Machine-learning estimates.

Within ML-r2SCAN meta-GGA, F5 K2 Rh1 (Cmcm) is found to have a hydrostatic bulk modulus of 33 GPa. Within ML-r2SCAN+rVV10, H26 N4 Sn14 (P1̄) is found to have a bulk over shear modulus of 2.21. Within ML-r2SCAN+rVV10 shifted to the HSE06 gap, Br2 Cs2 O1 Rb2 (I4/mmm) is found to have a refractive index at 589 nm of 1.71. Within ML-r2SCAN meta-GGA, F10 K4 Sr3 (I4/mmm) is found to have a hole mass (along c) of 16.6 m_e. Bi4 Ca2 Sr1 Zn1 (Ibam) was studied in ML-r2SCAN+rVV10, where its interband ε2 (1.5 eV) equals 5.27. Sr2Ag3Sn4Sb (P-4m2) was studied in ML-r2SCAN meta-GGA, where its plasmonic quality −ε1/ε2 at 633 nm equals 0.09. Bi1 Pd3 (P4₂/n) was studied in ML-r2SCAN meta-GGA, where its elastic constant (C33) equals 173 GPa. Within ML-r2SCAN meta-GGA, Cu2 Ni1 Si1 Sr1 (P1̄) is found to have a Young's modulus of 88 GPa. Cl2 La2 O5 U1 (Pmm2) (at a temperature of 300 K) was studied in ML-r2SCAN+rVV10, where its isochoric heat capacity equals 2.08 MJ/(m³ K). At8 Br3 Ce1 In2 Mg3 (P1̄) was studied in ML-r2SCAN+U+rVV10, where its lead of parallel spins over the best other order equals -1 meV per magnetic atom. Ba2MgSe3 (Pnma) (at 300 K) was studied in ML-r2SCAN+rVV10, where its lattice thermal conductivity in 100 nm grains equals 1.34 W/(m K). Within ML-r2SCAN meta-GGA, Au2 Pd3 (Fm3̄m) is found to have a permittivity at 633 nm (ε2) of 16.3. Br5 I3 K8 (R3̄m) was studied in ML-r2SCAN+rVV10, where its volume equals 38.5 Å³/atom. Within ML-r2SCAN meta-GGA, Ba1 Ge2 Ir1 Ni1 (I4̄m2) is found to have an interband ε2 (1.5 eV) of 19.4. Ag1 Ge2 In3 Mg3 (P6̄2m) was studied in ML-r2SCAN meta-GGA, where its unscreened plasma energy of free electrons equals 4.80 eV. Within ML-r2SCAN meta-GGA, AgCu2PbSe4 (I-42m) (remark: probably metallic, and in good metals electrons carry most of the heat) is found to have a minimum lattice thermal conductivity of 0.417 W/(m K).